At the ML-r2SCAN+rVV10 level, amorphous Y56Sr23P21 oxide (remark: a learned potential made the glass) shows a formation energy of -3.5 eV atom⁻¹.

At the ML-r2SCAN+rVV10 level, amorphous Si68Se32 oxide (remark: a learned potential made the glass) shows a formation energy of -2.4 eV atom⁻¹.

At the ML-r2SCAN+rVV10 level, AlHfOxNy glass (Al:Hf = 94:6, O:N = 50:50) (remark: a learned potential made the glass) shows a formation energy of -2.3 eV atom⁻¹.

At the ML-r2SCAN+rVV10 level, B-H-C glass (37 at.% H and 6 at.% C, balance B, 1.626 g/cc) (remark: a learned potential made the glass) shows a formation energy of 0.1 eV atom⁻¹.

At the ML-r2SCAN+rVV10 level, amorphous Si66B24Ni10 oxynitride with 15% N (remark: a learned potential made the glass) shows a formation energy of -2.5 eV atom⁻¹.

At the ML-r2SCAN+rVV10 level, B0.58Si0.26Nb0.16O1.79 glass (remark: a learned potential made the glass) shows a formation energy of -2.7 eV atom⁻¹.

According to ML-r2SCAN+rVV10, O glass (3.464 g/cc) (remark: a learned potential made the glass) has a formation energy of -0.3 eV atom⁻¹.

According to ML-r2SCAN+rVV10, Mg0.61N0.39 glass (2.316 g/cc) (remark: a learned potential made the glass) has a formation energy of -0.7 eV atom⁻¹.

At the ML-r2SCAN+rVV10 level, Ge0.17As0.29Se0.54 glass (remark: a learned potential made the glass) shows a formation energy of -0.1 eV atom⁻¹.

At the ML-r2SCAN+rVV10 level, amorphous Te56Mg29Ti15 oxide (remark: a learned potential made the glass) shows a formation energy of -1.9 eV atom⁻¹.

At the ML-r2SCAN+rVV10 level, amorphous Zr45Ta44La11 oxide (remark: a learned potential made the glass) shows a formation energy of -3.4 eV atom⁻¹.

At the ML-r2SCAN+rVV10 level, Al0.37Hf0.25Ta0.21Si0.17O1.92 glass (remark: a learned potential made the glass) shows a formation energy of -3.2 eV atom⁻¹.

According to ML-r2SCAN+rVV10, Ge0.14Si0.03Te0.31Se0.52 glass (remark: a learned potential made the glass) has a formation energy of -0.1 eV atom⁻¹.

According to ML-r2SCAN+rVV10, La0.74Ti0.17Y0.09O1.585 glass (remark: a learned potential made the glass) has a formation energy of -3.7 eV atom⁻¹.

According to ML-r2SCAN+rVV10, In0.19C0.26O0.1H0.45 glass (2.309 g/cc) (remark: a learned potential made the glass) has a formation energy of -0.2 eV atom⁻¹.

At the ML-r2SCAN+rVV10 level, Zr0.42Hf0.31Sc0.27O1.865 glass (remark: a learned potential made the glass) shows a formation energy of -3.7 eV atom⁻¹.

At the ML-r2SCAN+rVV10 level, In0.68As0.05Se0.27 glass (remark: a learned potential made the glass) shows a formation energy of -0.2 eV atom⁻¹.

At the ML-r2SCAN+rVV10 level, amorphous Ni45Al33Nb22 oxide (remark: a learned potential made the glass) shows a formation energy of -2.5 eV atom⁻¹.

At the ML-r2SCAN meta-GGA level, glassy Ni0.39Co0.23Al0.16P0.22 (remark: a learned potential made the glass) shows a formation energy of -0.4 eV atom⁻¹.

At the ML-r2SCAN+rVV10 level, amorphous Si73B27 oxynitride with 22% N (remark: a learned potential made the glass) shows a formation energy of -2.4 eV atom⁻¹.

According to ML-r2SCAN+rVV10, ZrSiOxNy glass (Zr:Si = 55:45, O:N = 12:88) (remark: a learned potential made the glass) has a formation energy of -1.6 eV atom⁻¹.

According to ML-r2SCAN+rVV10, Zr0.95Si0.05O2 glass (remark: a learned potential made the glass) has a formation energy of -3.6 eV atom⁻¹.

At the ML-r2SCAN+rVV10 level, amorphous Ge47Si27Ti26 oxide (remark: a learned potential made the glass) shows a formation energy of -2.4 eV atom⁻¹.

At the ML-r2SCAN+rVV10 level, Ti0.57Hf0.43O2 glass (remark: a learned potential made the glass) shows a formation energy of -3.5 eV atom⁻¹.